At the ML-HSE06 hybrid DFT level, TiKRb3O4(011) surface [P21/c, monoclinic] (from the bulk band edges) shows an ionization potential of 4.1 eV.

At the ML-r2SCAN meta-GGA level, Fe2Ga5NbPC5 [Cm, monoclinic] shows an estimated VBM–CBM gap of 0.0 eV.

According to ML-r2SCAN meta-GGA, the (0001) surface of Sc8Te3SeS6 [P-3m1] has a surface energy per unit area of 0.1 J m⁻².

According to ML-r²SCAN+rVV10 with HSE06 band edges, Pm-3m MgAu(110) on P42/mnm ZnSb2O6(101) (remark: this method failed a lab check) has a φ_Bn of -0.3 eV.

At the ML-r2SCAN meta-GGA level, amorphous SiO2/HfO2 with an oxide layer of 75% Al and 25% Li (remark: a learned potential made the glass; this method failed a lab check; the HfO2 is largely crystalline) shows a Vth change of -0.29 V.

According to ML-r2SCAN meta-GGA, Rh4Pt9Ti5Pa [P-4m2, tetragonal] has an estimated VBM–CBM gap of 0.0 eV.

At the ML-r²SCAN+rVV10 level, amorphous Al32.4Ca5.3Ga3.3O58.9 (remark: a learned potential made the glass) shows a formation energy E_f of -3.1 eV/atom.

At the ML-r2SCAN meta-GGA level, amorphous Si68Al11B11Ti10 oxide (remark: a learned potential made the glass) shows an ε_s of 4.6.